Formula; Symmetry; Theory; Elastic stiffness constant C66 [GPa]
MgCu4; I4/mmm, #139; ML-r²SCAN; 63.9
Y2TcCuGa; P4/mmm, #123; ML-r²SCAN; 36.9
Hf5MoPd4; P4/mmm, #123; ML-r²SCAN; 50.9
Cs2CrInTe4; P1, #1; ML-r²SCAN+rVV10; 8.0
PbVO3I; I222; ML-r²SCAN+rVV10; 18.6
Ac2S3 (actinium sulfide); Pnma, #62; ML-r²SCAN; 34.3
MnTiSiO6; Amm2, #38; ML-r²SCAN+U; 199.2
La12CoIr2Pt15; Cmm2, #35; ML-r²SCAN; 34.0
Mg7InSb2Pt3Au6; Imm2, #44; ML-r²SCAN+rVV10; 37.8
Mg3V8P4O33; P-1; ML-r²SCAN; 51.6
Tb2Rh3B6; Cmmm, #65; ML-r²SCAN; 130.3
Bi2TiPd3O8; P-1; ML-r²SCAN+U; 50.0
Au6ZnSn; C2/m, #12; ML-r²SCAN; 19.5
La4Pd5Cu2; P2/m, #10; ML-r²SCAN; 26.2
La4GaTe2S; P2/m, #10; ML-r²SCAN+rVV10; 33.6
Ti2VCu3Pt18; Pbam; ML-r²SCAN; 120.1
Mg8V12Fe15Mo3N2; Cmce, #64; ML-r²SCAN; 66.9
Fe9Ga2Sb; P4/mmm, #123; ML-r²SCAN; 98.2
Li2CuAsS4; C2/c; ML-r²SCAN; 21.6
RuMn3Al9; C2/m, #12; ML-r²SCAN; 87.7
Ac2Hg5; Cmcm, #63; ML-r²SCAN; 15.6
Co4Cu3; I4/mmm, #139; ML-r²SCAN; 65.4
SrAgSnGa2; Imm2, #44; ML-r²SCAN; 23.8
Nb5Al4Re4Ag; P4/mmm, #123; ML-r²SCAN; 103.7